According to ML-r²SCAN, tetragonal SrSnZn₂F₈ [I4̄, No. 82] (calculated at 300 K) has a thermal-conductivity-weighted median phonon group velocity of 1.80 km s⁻¹.

According to ML-HSE06 + SOC, GaAs0.3125Sb0.6875/In0.3125Al0.6875As on InP(001) has an estimated band gap E_g of GaAs₀.₃₁₂₅Sb₀.₆₈₇₅ of 0.64 eV.

At the ML-r2SCAN+rVV10 shifted to the HSE06 gap level, FrKTiTe3 [C2/m] shows a long-wavelength limit of the optical refractive index n_∞ of 2.40.

According to ML-r2SCAN shifted to the HSE06 gap, In3LiSiSe7 [P63] has a Δn (long-wavelength limit) of 0.0265.

At the ML-r²SCAN level, orthorhombic SrHfZnNiPd [Pmm2, No. 25] shows an ε_2^inter(0.75 eV) of 43.5.

According to ML-r²SCAN, monoclinic Sn₂Ag(BO₃)₂ [C2/m, No. 12] (calculated at 300 K) has a lattice thermal diffusivity of 1.00 mm²/s.

According to ML-r2SCAN + SOC, triclinic CaGe₂B₂O₈ [P1̄, No. 2] has a conduction-band spin-splitting coefficient α of 0.0000 eV Å.

At the ML-r²SCAN level, orthorhombic Rh₂ZrSn [Cmcm, No. 63] shows a K/μ of 3.07.

According to ML-r2SCAN+rVV10, Rb3CeSc3Te2S6 [P-42m] has an in-plane (ab) hole effective mass of 0.70 mₑ.

At the ML-r²SCAN level, tetragonal Li₂InAlS₄ [I4̄2m, No. 121] shows a maximum piezoelectric strain constant in shear of 10.6 pC/N.

According to ML-r²SCAN, orthorhombic MgTa₂B₆ [Immm, No. 71] has a Fermi-level density of states of 0.174 per eV per atom.

According to ML-r2SCAN+rVV10, Sr4PtBi2 [R-3m] has an A^U of 0.67.